Estimates for ideal, clean interfaces

- Fm-3m PbS (111)/C2/m Lu2Si2O7 (110) junction: ML-predicted r²SCAN+rVV10 work of separation 0.37 J/m²
- F-43m ScAuSn(110) on Pa-3 ZnSe2(110): ML-predicted r²SCAN+rVV10 work of separation 2.1 J/m²
- Pm-3m ZrIr3 (100)/Fm-3m CaF2 (111) junction: ML-predicted r²SCAN+rVV10 (remark: this method failed a lab check: work of separation) work of separation 0.79 J/m²
- F-43m ZnS (111)A/P-3m1 ZrS2 (0001) junction: ML-predicted r²SCAN+rVV10 work of separation 0.17 J/m²
- I41/amd Mo2N(101) on Pm-3m VTc(110): ML-predicted r²SCAN+rVV10 work of separation 5.43 J/m²
- F-43m SiC(100) on Pbcn Rh2S3(100): ML-predicted r²SCAN+rVV10 work of separation 3.4 J/m²
- NbO (110) covered by Ce (001): ML-predicted r²SCAN+rVV10 (remark: this method has passed no lab check, and failed one on pairs that react) work of separation 3.38 J/m²
- P63/mmc RhTe (10-11)/P63/mmc Ta2AlC (0001) junction: ML-predicted r²SCAN+rVV10 work of separation 3.85 J/m²
- Fm-3m Ca(110) on Pm-3m ThRh3(111): ML-predicted r²SCAN+rVV10 work of separation 2.35 J/m²
- Cmcm NiB (110)/P6/mmm FeSn (10-10) junction: ML-predicted r²SCAN+rVV10 work of separation 2.34 J/m²
- Fm-3m LaH2 (110)/P21/c Ca3WO6 (001) junction: ML-predicted r²SCAN+rVV10 (remark: this method failed a lab check: work of separation) work of separation 1.25 J/m²
- C2/c NdNbO4 (010)/P63/mmc MoTe2 (0001) junction: ML-predicted r²SCAN+rVV10 work of separation 0.3 J/m²
- I41md NbP (103)/P63/mmc Hf (0001) junction: ML-predicted r²SCAN+rVV10 work of separation 4.14 J/m²
- P-31c Ti6O (0001)/Pm-3m YPt3 (111) junction: ML-predicted r²SCAN+rVV10 work of separation 5.11 J/m²
- ZnWO4 (010) covered by Ce (001): ML-predicted r²SCAN+rVV10 (remark: this method failed a lab check: a work of adhesion's change between two substrates) work of separation 2.37 J/m²
- P63/mmc InSe (0001)/P63/mmc GaS (0001) junction: ML-predicted r²SCAN+rVV10 work of separation 0.21 J/m²